ML estimates

With ML-r²SCAN, we obtain for RhFrSeS [R3m] an electron mass (along c) of 0.5 m_e.
With ML-r2SCAN+rVV10 with HSE06 band edges, we obtain for Fm-3m SrO(100) on P21/c LaTaO4(100) a conduction offset (film less substrate) of 0.8 eV.
With ML-r²SCAN, we obtain for Pd12Ga3ZnLa4 [P42/mnm] a sunlight absorbed by an opaque piece of 43 %.
Calculations on V12Si3P [Pmmm] with ML-r²SCAN yield an interband ε2 (1.5 eV) of 39.
Calculations on RbLaCdCl6 [P-31c] with ML-r2SCAN+rVV10 yield an electron mass (in the ab plane) of 2.0 m_e.
With ML-r2SCAN + SOC, we obtain for Cr3Gd2Se6O6 [P-1] a r2SCAN gap with the coupling of 0.4 eV.
With ML-r²SCAN, we obtain for CuZn6BeO8 [P3] a size of hydrostatic d of 0.7 pC/N.
With ML-r2SCAN shifted to the HSE06 gap, we obtain for BaThP2O8 [C2/c] a predicted onset above band gap of 0.10 eV.
With ML-HSE, we obtain for ZnTiNa2O4 [R-3m] a net moment of 0.00 μB per atom.
Calculations on BaScF5 [C2/c] with ML-r²SCAN yield a predicted least direct gap of 7.0 eV.
Calculations on Mn2BaF6 [P-31m] with ML-r2SCAN+U and HSE06 yield an electronic polarisability of 10 Å³ per formula unit.
With ML-r²SCAN, we obtain for a neutral missing oxygen atom (v_O) in BiLaO2Te [I4mm] a change of the net moment by a vacancy of 0.00 μB.
With ML-r2SCAN+U, we obtain for PbCoMgO6 [P-31c] a mean sound speed of 3.6 km/s.
With ML-r²SCAN, we obtain for Ni2Fe4Ga15Zr3 [R-3m] a reflectance (450 nm) of 52 %.
With ML-r2SCAN+rVV10 and r2SCAN, we obtain for GaBi3S6 [Cmc21] a largest shear thickness coupling k2 of 11 %.
With ML-r²SCAN, we obtain for BiIrMg2 [P63/mmc] a predicted band gap with spin-orbit coupling of 0.0 eV.